* Mg5Pt8Rh15 (space group R-3m): ML-r2SCAN estimated band gap 0.0 eV
* non-crystalline La2O3–SiO2–Ta2O5–HfO2 (28.8 mol% La2O3, 43.2 mol% SiO2, 15.1 mol% Ta2O5, 12.9 mol% HfO2): ML-r2SCAN+rVV10 (remark: a learned potential made the glass) density 5.9 g/cm³
* Sc3CoC4 on GaAs(110): ML-r2SCAN interface energy -0.1 J/m²
* tetragonal BaTe3 (101)/rhombohedral MgB9N (10-11) heterointerface: ML-r2SCAN+rVV10 with HSE06 band edges valence offset (film less substrate) 0.1 eV
* ordered Hg0.5Cd0.5S (space group Pmn21), substitutional Ag on the Cd site (Ag_Cd): ML-HSE06 (remark: further charges may be stable) transition level above valence band (0/-1) 0.3 eV
* ordered AgIn0.5Al0.5O2 (space group P-1): ML-r2SCAN mean lattice thermal conductivity with one isotope of each element at 300 K by the Boltzmann equation in r2SCAN 12 W/(m K)
* Au4GaZn (space group P21/c): ML-r2SCAN, quasi-harmonic to first order mean linear thermal expansion at 300 K by r2SCAN 19 10⁻⁶/K
* monoclinic Ba2TiO4 (001)/cubic RbF (100) heterointerface: ML-r2SCAN+rVV10 with HSE06 band edges valence offset (film less substrate) 2.6 eV